Formula	Space group	Method	Orientation-averaged linear expansion coefficient α(300 K) [ppm/°C]
LuCaO₃	P2₁/c	ML-r2SCAN+U	8.7
Zr3Ga4C6	R-3m	ML-r²SCAN	7.1